Surrogate-model predictions

PaAs$_{2}$(001) (P4/nmm)/ScSb(100) (Fm$\bar{3}$m) interface by ML-estimated r2SCAN+rVV10 => work of separation 1.67 J/m²
Fm-3m Ir(100) on P42/mnm MgSb2O6(001) by ML-estimated r2SCAN+rVV10 (remark: this method failed a lab check: work of separation) => work of separation 3.07 J/m²
FeAs$_{2}$(010) (Pnnm)/CdCN$_{2}$(01$\bar{1}$2) (R$\bar{3}$m) interface by ML-estimated r2SCAN+rVV10 => work of separation 0.75 J/m²
SrMnO$_{3}$(110) (Pm$\bar{3}$m)/CaF$_{2}$(110) (Fm$\bar{3}$m) interface by ML-estimated r2SCAN+rVV10 => work of separation 0.96 J/m²
Pd$_{3}$B(001) (Pnma)/TiRu(110) (Pm$\bar{3}$m) interface by ML-estimated r2SCAN+rVV10 => work of separation 4.18 J/m²
Bi$_{2}$Ir$_{2}$O$_{7}$(110) (Fd$\bar{3}$m)/HfN(100) (Fm$\bar{3}$m) interface by ML-estimated r2SCAN+rVV10 => work of separation 3.32 J/m²
Er$_{2}$O$_{2}$Se(0001) (P$\bar{3}$m1)/Bi$_{2}$O$_{2}$S(110) (Pnnm) interface by ML-estimated r2SCAN+rVV10 => work of separation 0.57 J/m²
LiZnP(110) (F$\bar{4}$3m)/BaZrN$_{2}$(001) (P4/nmm) interface by ML-estimated r2SCAN+rVV10 => work of separation 0.72 J/m²
Pm(0001) (P6$_{3}$/mmc)/Pt$_{3}$Si(10$\bar{1}$) (C2/m) interface by ML-estimated r2SCAN+rVV10 => work of separation 3.76 J/m²
TaN(10$\bar{1}$1) (P$\bar{6}$2m)/BaAg$_{5}$(10$\bar{1}$0) (P6/mmm) interface by ML-estimated r2SCAN+rVV10 => work of separation 1.67 J/m²
Pm-3m TaIr3(100) on Pm-3m CsPbCl3(100) by ML-estimated r2SCAN+rVV10 (remark: this method failed a lab check: work of separation) => work of separation 1.66 J/m²
Mo$_{2}$N(101) (I4$_{1}$/amd)/ZrAl$_{3}$(001) (I4/mmm) interface by ML-estimated r2SCAN+rVV10 => work of separation 4.14 J/m²